Source of all values: a machine-learned model estimating the named method's output, not calculations or measurements. Some random noise has been added.

For reference, the estimated r²SCAN segregation energy (minimum dopant energy over interface sites minus its energy within the semiconductor) for gallium on the Si sublattice at the interface that Si(100) forms with ScRu (remark: an idealized interface) is -0.9 eV.
This section concerns a single arsenic atom replacing Si placed at the LaRh<sub>2</sub>-on-SiGe(100) interface (remark: an idealized interface), whose segregation energy per dopant atom in estimated r²SCAN is -1.3 eV.
At the estimated r²SCAN level, the segregation energy (final minus initial energy as the dopant leaves the semiconductor interior for the best interface site) for cobalt at an interstitial site at the interface of Fe on Ge(110) (remark: an idealized interface) is -1.68 eV.
Estimated r²SCAN | aluminum substituting for Si at the interface between Ti<sub>3</sub>Pt<sub>5</sub> and Si(110) (remark: an idealized interface) | interfacial segregation energy (energy at the preferred interface site, taking the semiconductor interior as zero) | -1.93 eV
The estimated r²SCAN number for the segregation energy (energy change on moving the dopant from inside the semiconductor to its most stable interface site) of the a-ScTaO<sub>4</sub>/SiGe(100) heterointerface hosting the nickel interstitial (remark: an idealized interface; a learned potential made the glass) is 0.0 eV.
Estimated r²SCAN | an interface between Mo<sub>2</sub>C and SiGe(100) containing the S_i defect (remark: an idealized interface) | segregation energy (dopant energy at the best interface site minus that inside the semiconductor) | about -2.20 eV
Note on cobalt at an interstitial site at the interface between ErSi and Si(110) (remark: an idealized interface): interface segregation energy with estimated r²SCAN is about -2.29 eV.
Turning to an extra silver atom between lattice sites at an interface site in the a-HfO<sub>2</sub>/Si(100) stack (remark: an idealized interface; a learned potential made the glass), the estimated r²SCAN segregation energy amounts to -1.80 eV.
For a system consisting of indium substituting for Si at an interface site in the Mo<sub>3</sub>Ge/Si(100) stack (remark: an idealized interface), the estimated r²SCAN energy of segregation (dopant at the optimal interface site minus dopant in the semiconductor) is -1.5 eV.
The estimated r²SCAN segregation energy per atom (most stable interface position minus a position inside the semiconductor) for substitutional zinc at the NbAu<sub>2</sub> (relaxed from COD 1510446)/Si(100) interface (remark: an idealized interface) is -1.3 eV.
In this work, the interface segregation energy (lowest-energy interface site minus semiconductor bulk site) for the nitrogen interstitial at the buried interface of CuZn (relaxed from COD 9008814)-covered Ge(111) (remark: an idealized interface) at the estimated r²SCAN level is about -1.1 eV.
The bulk-to-interface transfer energy (dopant energy at the best interface site minus that in the semiconductor) obtained with estimated r²SCAN for the Li_i defect placed at the GdSi<sub>2</sub>-on-Si(110) interface (remark: an idealized interface) is -0.8 eV.
For an interstitial silver atom at the buried interface of a-Al<sub>2</sub>Mg<sub>2</sub>O<sub>5</sub>-covered Si(100) (remark: an idealized interface; a learned potential made the glass), estimated r²SCAN gives the segregation energy (dopant energy at the best interface site minus that inside the semiconductor) as -1.95 eV.
The table lists the estimated r²SCAN best-site segregation energy for a single chlorine interstitial at the interface that Si(111) forms with TiB<sub>2</sub> (remark: an idealized interface) as about -1.6 eV.
System: nitrogen occupying one Si site at an interface site in the NiSi<sub>2</sub>/Si(110) stack (remark: an idealized interface); functional: estimated r²SCAN; interface segregation energy: about -1.4 eV.
The table lists the estimated r²SCAN interface segregation energy (lowest-energy interface site minus semiconductor bulk site) for zinc at an interstitial site at the plane of contact between TaMoN and SiGe(110) (remark: an idealized interface) as about -1.72 eV.
